Output of a DFT surrogate for known or invented materials (not calculations):

Ge2STe (R3m), vacant Ge site (Va(Ge)) by ML-r2SCAN+rVV10 with HSE06 band edges (remark: further charges may be stable) -> transition level ε(0/-1) measured from the VBM 0.0 eV
P63/mmc Co(0001)/Fm-3m LiBr(100) contact, fit 2 by ML-r2SCAN+rVV10 with HSE06 band edges (remark: this method failed a lab check) -> φ_Bn 2.8 eV
Cs2F8Mg (P-1) by ML-r2SCAN+rVV10 -> incompressibility 24 GPa
F-43m AlSb(110)/Fm-3m TaN(100) junction by ML-r2SCAN+rVV10 (remark: this method failed a lab check) -> ideal work of separation 1.2 J/m²
MoSrTe3Ti (P21/m) by ML-r2SCAN+rVV10 -> bare plasma frequency ω_pl 0.9 eV
Mg2Sb15Sn11Te22 (P63/mmc) by ML-r2SCAN+rVV10 -> modulus of elasticity in shear 21 GPa
Ag2Ge3Pd15Si10Ti15 (P4mm) by ML-GGA-PBEsol -> modulus of elasticity in shear 63 GPa
Sr9Li3TaAs2O18 (R3m) by ML-r²SCAN -> incompressibility 85 GPa
Cd0.4375Zn0.5625Se/GaSb0.25As0.75 heterojunction on a (001) InP substrate by ML-HSE06+SOC (remark: this method failed a lab check) -> valence-band offset (Zn0.5625Cd0.4375Se minus GaAs0.75Sb0.25) -1.2 eV
C5NSc2Ti4(011) (Pm) by ML-r²SCAN -> OH adsorption energy (r2SCAN) -1.7 eV
melt-quenched amorphous aluminum silicon yttrium oxide (Si/(Al+Si+Y) = 0.24, Y/(Al+Si+Y) = 0.02) by an ML model of a learned potential -> volumetric mass density 2.8 g/cm3
β-Al1.25In0.25Ga0.5O3/β-Al0.75In0.25GaO3 on β-Ga2O3(−201) by an ML model of a dielectric-dependent hybrid+SOC (remark: this method failed a lab check) -> conduction-band offset (β-Al0.75In0.25GaO3 minus β-Al1.25In0.25Ga0.5O3) -0.3 eV
P4/mmm TiAlN2(001) [rock salt (100)]/P63/mmc MoS2(0001) contact by ML-r2SCAN+rVV10 with HSE06 band edges (remark: this method failed a lab check) -> φ_Bn 0.4 eV
Al0.8125In0.1875As/InP0.5As0.5 heterojunction on a (001) GaSb substrate by ML-HSE06+SOC (remark: this method failed a lab check) -> conduction-band offset (InAs0.5P0.5 minus In0.1875Al0.8125As) -0.7 eV
SrBi2S4 in bilayer form by ML-r2SCAN+rVV10 (remark: this method failed a lab check) -> W_sep 0.31 J/m²
Zn0.25Cd0.5Mg0.25Te/CdTe0.625Se0.375 heterojunction on a (001) Hg0.0625Cd0.9375Te substrate by ML-HSE06+SOC (remark: this method failed a lab check) -> valence-band offset (Zn0.25Cd0.5Mg0.25Te minus CdSe0.375Te0.625) 0.0 eV
FeGaPtRh (I-4m2) by ML-r²SCAN -> predicted band gap E_g 0.0 eV
NbMn4Ir (F-43m), (331) surface by ML-RPBE -> adsorption energy of atomic hydrogen at the GGA-RPBE level -0.7 eV
rutile-type CuF2(211) (P42/mnm) by ML-r2SCAN+rVV10 -> VBM depth below vacuum 7.2 eV
Bi2CaCdCs2 (Cc) by ML-r2SCAN+rVV10 -> hole effective mass m_h* 1.0 mₑ
Ba6CaS6Se2 (Fm-3m) by ML-HSE -> predicted band gap E_g 1.6 eV
BaMg5As4 (P-3m1), La on Ba's site by ML-r2SCAN with HSE06 band edges (remark: further charges may be stable) -> transition level ε(+1/0) measured from the VBM 1.4 eV
Mg3WN4 (Pmn21), Al on Mg's site, in the growth that favours it most by ML-r2SCAN with HSE06 band edges (remark: further charges may be stable) -> formation energy ΔE_f with the Fermi level at the center of the bandgap 0.5 eV
InLa2N5Pd (Immm) by ML-HSE -> predicted band gap E_g 0.0 eV
P42/mnm GeO2(110)/Fm-3m BaO(100) junction by ML-r2SCAN+rVV10 (remark: this method failed a lab check) -> ideal work of separation 0.6 J/m²
InP0.25As0.75/InSb0.3125P0.6875 heterojunction on a (001) InP substrate by ML-HSE06+SOC (remark: this method failed a lab check) -> valence-band offset (InAs0.75P0.25 minus InP0.6875Sb0.3125) -0.3 eV
melt-quenched amorphous Sb5Se2S3 by ML-r2SCAN with HSE06's shift (remark: a learned potential made the glass; this method failed a lab check) -> predicted Tauc gap energy E_T 1.0 eV
GaMo2N (P63/mmc) by ML-r²SCAN -> heat of formation -0.2 eV per atom
PSiY2(010) (Cmcm) by ML-r2SCAN+rVV10 -> work function φ 3.8 eV
Au(001)/Si-terminated W5Si3-type W5Si3(110) by ML-r2SCAN+rVV10 (remark: this method failed a lab check) -> ideal work of separation 2.5 J/m²
Fe(110)/zircon-type ZrSiO4(101) by ML-r2SCAN+rVV10 with HSE06 band edges -> φ_Bn 2.5 eV
Na2ScSbS4 (Imma) by ML-r²SCAN -> predicted band gap E_g 1.7 eV